Compound  Method  Remark  Electron injection barrier [eV]
GaN with an a-Fe0.6Al0.4O1.2 overlayer  ML-r2SCAN with hybrid band edges  a learned potential made the glass; this method failed a lab check  1.61
4H-SiC with an a-Ge0.6Pr0.4O1.1N0.47 overlayer  ML-r2SCAN with hybrid band edges  a learned potential made the glass; this method failed a lab check; 4f levels left out  0.07
GaN with an a-Si0.9Ge0.1O1.9 overlayer  ML-r2SCAN with hybrid band edges  a learned potential made the glass; this method failed a lab check  3.44
4H-SiC with an a-Be2La2O5 overlayer  ML-r2SCAN with hybrid band edges  a learned potential made the glass; this method failed a lab check  0.77